According to ML-r2SCAN+D3, As₃₄Si₄Se₄₇S₁₅ glass (remark: a learned potential made the glass) has a formation energy of -0.08 eV/atom. According to ML-r2SCAN meta-GGA, the (10-10) surface of Ga7Ru24O (P63/mmc) has a work function of 4.75 eV.